{"formula": "amorphous silicon-antimony-selenium (39 at.% Si, 12 at.% Sb and 49 at.% Se)", "xc": "an ML model of a learned potential", "density [g/cm^3]": 3.60}
{"formula": "amorphous Ti16Si12.7Ta3.9O67.3", "xc": "an ML model of a learned potential", "density [g/cm^3]": 3.64}
{"formula": "amorphous La22.9Al10.7Ta4.6O61.8", "xc": "an ML model of a learned potential", "density [g/cm^3]": 5.75}
{"formula": "amorphous germanium-arsenic-selenium-sulfur (10 at.% Ge, 18 at.% As, 45 at.% Se and 27 at.% S)", "xc": "an ML model of a learned potential", "density [g/cm^3]": 3.55}
{"formula": "amorphous Si17.5Sr15.9Al6.3O60.3", "xc": "an ML model of a learned potential", "density [g/cm^3]": 3.37}
{"formula": "amorphous Ge69Al31 oxynitride with 37% N", "xc": "an ML model of a learned potential", "density [g/cm^3]": 3.71}
{"formula": "amorphous Si22.3Sr8.2Al6.7O62.8", "xc": "an ML model of a learned potential", "density [g/cm^3]": 2.86}
{"formula": "amorphous gallium-germanium-arsenic-sulfur (7 at.% Ga, 16 at.% Ge, 14 at.% As and 63 at.% S)", "xc": "an ML model of a learned potential", "density [g/cm^3]": 2.81}